# Learned estimates of DFT results for possibly hypothetical materials (not first-principles results)

| compound | symmetry | system | functional | remark | ε(0/1-) − E$_{v}$ [eV] |
|---|---|---|---|---|---|
| CdAl$_{2}$Te$_{4}$ | I$\bar{4}$, no. 82 | $\mathrm{Mg_{Al}}$ | ML-hybrid DFT (HSE06) | further charges may be stable | 0.23 |
| Cu2ZnGeS4 | I-42m | Zn vacancy | ML-r2SCAN with HSE06 band edges | further charges may be stable | 0.07 |